Crystal  Symmetry  Case  Theory  Remark  Result
TiNiB4  Pmma  (001) surface  ML-r2SCAN meta-GGA  -  work function Φ 5.11 eV
a-Ge21As27S52 (at.%)  -  -  ML-r2SCAN+D3  a learned potential made the glass  energy of formation per atom -0.14 eV atom⁻¹
PdGa5 in contact with 4H-SiC (0001)  -  -  ML-r2SCAN meta-GGA  -  areal energy density of the interface 1.37 J/m^2
ordered In0.5Al0.5Sb  #122  neutral Al-site vacancy, μ_Al at the Al-rich limit  ML-r2SCAN+rVV10  -  defect formation enthalpy ΔH_f 2.85 eV